Surrogate-model predictions

Formula; Theory; Remark; Work of separation (WoS) [J m-2]
Fd-3m HfW2(110) on C2/c Y2MoO6(010); estimated r²SCAN+rVV10; this method failed a lab check: work of separation; 3.1
CsCl-type SmRh (111) on top of cubic Pd3Sn (111); estimated r²SCAN+rVV10; -; 2.9